Estimates, from a fitted model

Columns: ML-estimated ε_0; ML-estimated hardness [HV]; ML-estimated volume per atom [Å³]; ML-estimated heat of formation [eV/atom]
V₂SrNa₂O₇ = 8 342 14.6 -2.60
Hg₂Sb₂S₇ = 34 102 24 -0.21
Ag₃NbB₀.₀₇₆O₄.₀₁₅S₀.₁ (space group C2/c) = 14 264 14.4 -1.38
DyY2S4I (space group P4/mmm) = 13 261 26 -2.22
Ba₀.₀₆Sr₁.₉₄DyNbCe₀.₀₁₈O₆.₀₄ = 30 760 14.2 -3.41
Ga₀.₈₆In₀.₁₄P = 11 801 21 -0.49
Fe₂YbSiO₆ = 16 999 11.0 -2.64
AgGaS₁.₉Te₀.₁ = 9 246 22 -0.62
Al₂BaAs₂O₇ = 7.3 450 16.2 -2.61
NiNbO₃ (space group C2/c) = 17 958 10.9 -2.23
Eu2Ge2MgO7 (space group P-421m) = 9 687 14.8 -2.74
CuTiTa2O8 = 35 990 11.2 -2.76
NdSbO₄ = 15 700 13.5 -2.66
PbZr₀.₆Hf₀.₄O₃ = 170 547 14.3 -2.70
Ba₂InNb₀.₈₅Sb₀.₁₅Mo₀.₀₂O₆.₀₆ = 30 945 14.2 -2.87
Ba₂YbNb₀.₇Ta₀.₃Ce₀.₀₁₈O₆.₀₄ = 33 842 14.8 -3.48
BV₃O₉ = 11 578 13.0 -2.36
PtMgSr₃S₆ = 12 333 23 -1.69
BaZrSi₃S₉ = 11 313 24 -1.29
Al₀.₇Ge₀.₃O = 10 1081 12.6 -2.71
ZnXeF₄ = 5.8 189 17.2 -1.49
Sn₃ScF₁₅ = 6.8 286 13.7 -2.91
PrCl3O9 = 7.1 176 14.9 -0.76
SrIrTeS6 = 14 293 23 -0.67